A fitted model's guesses for known or invented materials (not simulated directly).

ML-GW (G0W0 from r2SCAN) run on La5O2NS4 (space group C2/m) finished: predicted band gap = 2.5 eV
ML-DFT-HSE06 run on Ca3Al2P4 (space group C2/c) finished: predicted band gap = 1.9 eV
ML-DFT-HSE06 run on BaAgAuGeSe4 (space group C2) finished: predicted band gap = 0.9 eV
ML-DFT-HSE06 run on GaGe (space group Pbca) finished: predicted band gap = 0.5 eV
ML-G0W0 with spin-orbit coupling run on CsGdNb2O8Rb2 (space group P-3m1) finished: predicted band gap = 6.8 eV
ML-DFT-HSE06 run on Y3Se4 (space group Cmmm) finished: predicted band gap = 0.0 eV
ML-DFT-HSE06 run on P4PaSr2Y (space group P2/m) finished: predicted band gap = 0.8 eV
ML-DFT-HSE06 run on B7O14Sn2 (space group C2/m) finished: predicted band gap = 2.7 eV
ML-DFT-HSE06 run on As6Ca10O25 (space group P-3) finished: predicted band gap = 5.2 eV
ML-DFT-HSE06 run on GaInO4Ta (space group Pm) finished: predicted band gap = 0.0 eV
ML-DFT-HSE06 run on FeHgO7Si2 (space group Cmcm) finished: predicted band gap = 1.9 eV
ML-GW (G0W0 from r2SCAN) run on ORb2 (space group R-3m) finished: predicted band gap = 2.9 eV